Estimates for ideal, clean interfaces

estimated r2SCAN+rVV10 predicts that the hexagonal Ti (0001)/hexagonal InN (10-10) interface (remark: this method failed a lab check: work of separation) has an ideal work of separation (W$_{sep}$) of 4.1 J m⁻².
estimated r2SCAN+rVV10 gives Cu(001) on O-ended PdCoO2(0001) (delafossite structure) (remark: this method has passed no lab check, and failed one on pairs that react) a separation work of 3.4 J m⁻².
estimated r2SCAN+rVV10 predicts that the orthorhombic Hf$_{3}$AlN (001)/hexagonal MnBi (10-10) interface has an ideal work of separation (W$_{sep}$) of 1.8 J m⁻².
estimated r2SCAN+rVV10 predicts that Pm-3m TaIr3(100) on I4/mmm Gd2BiO2(001) has an ideal work of separation (W$_{sep}$) of 4.1 J m⁻².
estimated r2SCAN+rVV10 gives the hexagonal Pt$_{2}$Ge (10-11)/bcc Li (100) interface an ideal work of separation (W$_{sep}$) of 2.7 J m⁻².
estimated r2SCAN+rVV10 gives the hexagonal Be (0001)/cubic Si (110) interface (remark: this method failed a lab check: work of separation) an ideal work of separation (W$_{sep}$) of 2.3 J m⁻².
estimated r2SCAN+rVV10 gives Cmcm VB(010) on Cmce LaOS(110) (remark: this method failed a lab check: work of separation) an ideal work of separation (W$_{sep}$) of 2.5 J m⁻².
estimated r2SCAN+rVV10 predicts that the α-GaGeTe (0001)/cubic GaAs (111)A interface has an ideal work of separation (W$_{sep}$) of 0.4 J m⁻².